cubic ScPdSb (100) on top of mullite-type Bi2Al4O9 (010) by ML-r²SCAN+rVV10 (remark: this method failed a lab check) -> W_sep 0.78 J/m²
cubic Si (100) on top of trigonal Sm2O2S (01-11) by ML-r²SCAN+rVV10 (remark: this method failed a lab check) -> W_sep 1.24 J/m²
anti-K2NiF4-type Ca4Bi2O (001) on top of tetragonal PtS (101) by ML-r²SCAN+rVV10 (remark: this method failed a lab check) -> W_sep 1.21 J/m²
cubic K2SnCl6 (100) on top of CuSe (100) [Fm-3m] by ML-r²SCAN+rVV10 (remark: this method failed a lab check) -> W_sep 0.25 J/m²
Fm-3m LuS(100) on Pnma BaCl2(100) by ML-r²SCAN+rVV10 (remark: this method failed a lab check) -> W_sep 0.52 J/m²
orthorhombic Ca2SiO4 (100) on top of cubic InP (100), lattice match 2 by ML-r²SCAN+rVV10 (remark: this method failed a lab check) -> W_sep 1.06 J/m²
tetragonal Ba4Sb2O (001) on top of tetragonal TeO2 (110), lattice match 3 by ML-r²SCAN+rVV10 (remark: this method failed a lab check) -> W_sep 1.24 J/m²
P213 RhSi(110) on P6/mmm YCo5(0001) by ML-r²SCAN+rVV10 (remark: this method failed a lab check) -> W_sep 4.11 J/m²
orthorhombic NiGe (001) on top of orthorhombic BiVO4 (010) by ML-r²SCAN+rVV10 (remark: this method failed a lab check) -> W_sep 0.83 J/m²
P3m1 CuScS2(11-20) on R-3m Ge4As2Te7(0001) by ML-r²SCAN+rVV10 (remark: this method failed a lab check) -> W_sep 0.39 J/m²
rhombohedral Sb (0001) on top of anti-ThCr2Si2-type La2BiO2 (101) by ML-r²SCAN+rVV10 (remark: this method failed a lab check) -> W_sep 0.61 J/m²
Fmmm Rb2P3(011) on R-3m CuInO2(01-12) by ML-r²SCAN+rVV10 (remark: this method failed a lab check) -> W_sep 0.57 J/m²
I-42d AgAlTe2(101) on P63/mmc BN(0001) by ML-r²SCAN+rVV10 (remark: this method failed a lab check) -> W_sep 0.19 J/m²
tetragonal Hf3Si2 (110) on top of PbFCl-type NdSF (001) by ML-r²SCAN+rVV10 (remark: this method failed a lab check) -> W_sep 2.07 J/m²
I4/m Nb4N5(001) on Immm Na2PtO2(011), fit 4 by ML-r²SCAN+rVV10 (remark: this method failed a lab check) -> W_sep 1.12 J/m²
monoclinic PbTi3O7 (001) on top of hexagonal LaCu2 (0001) by ML-r²SCAN+rVV10 (remark: this method failed a lab check) -> W_sep 2.45 J/m²
I-42d CuBSe2(110) on P42/mnm GeO2(101) by ML-r²SCAN+rVV10 (remark: this method failed a lab check) -> W_sep 0.74 J/m²
Fm-3m Au(100) on Fm-3m Cu(100), fit 4 by ML-r²SCAN+rVV10 (remark: this method failed a lab check) -> W_sep 2.99 J/m²
P21/m ZrSe3(001) on Pm-3m BaSnO3(110), fit 2 by ML-r²SCAN+rVV10 (remark: this method failed a lab check) -> W_sep 0.34 J/m²
3C-Ag (110) on top of hexagonal AlN (10-10) by ML-r²SCAN+rVV10 (remark: this method failed a lab check) -> W_sep 1.44 J/m²
orthorhombic LaAsTe (101) on top of tetragonal Cu2CdSiTe4 (001) by ML-r²SCAN+rVV10 (remark: this method failed a lab check) -> W_sep 0.58 J/m²
Co2Si-type Ni2Ge (100) on top of polar orthorhombic ZrO2 (100) by ML-r²SCAN+rVV10 (remark: this method failed a lab check) -> W_sep 1.43 J/m²
cubic MgAl2O4 (111) on top of tetragonal AlInP2 (001) [zincblende (100)] by ML-r²SCAN+rVV10 (remark: this method failed a lab check) -> W_sep 2.19 J/m²
tetragonal Ca2ZnN2 (001) on top of hexagonal CdS (11-20) by ML-r²SCAN+rVV10 (remark: this method failed a lab check) -> W_sep 0.80 J/m²